A fitted model's guesses for materials that may not exist (not first-principles results).

Calculations on C2/c Pd5B2(100) on Fm-3m PbS(100) with ML-r²SCAN+rVV10 (remark: this method failed a lab check) yield a work of separation of 1.6 J/m^2.
Calculations on NaLaBa2Ti4O12 in Imm2 with ML-r²SCANh (remark: without LO-TO splitting) yield an ω_max(Γ) of 813 1/cm.
Calculations on P21/c TaON(100) on Pmc21 ScAlN2(110) [wurtzite (10-10)], fit 2 with ML-r²SCAN+rVV10 with HSE06 band edges yield a VBO (TaON − ScAlN2) of -0.9 eV.
With ML-r²SCAN, we obtain for KNaScTaO5 in P4/nmm, no. 129 an effective hole mass of 1.8 m_0.
Calculations on the (11-22) surface of ZrCl3 in P6_3/mcm, no. 193 with ML-r²SCAN+rVV10 yield a surface energy per unit area of 0.2 J/m^2.
Calculations on non-crystalline As–Sb–Se (68 at.% As, 16 at.% Sb and 16 at.% Se) with ML-r²SCAN+D3 (remark: a learned potential made the glass) yield a ΔE_form of 0.0 eV/atom.
With an ML model of the study of adsorption in HSE06 (starting from r²SCAN's structures), we obtain for the (011) surface of V4Si4O13 in P-1 a hybrid-DFT (HSE06) adsorption energy for *H of -0.6 eV.
Calculations on monolayer PbI2 on V(110) with ML-r²SCAN+rVV10 with HSE06 band edges (remark: this method failed a lab check) yield a Schottky barrier height for electrons of 1.1 eV.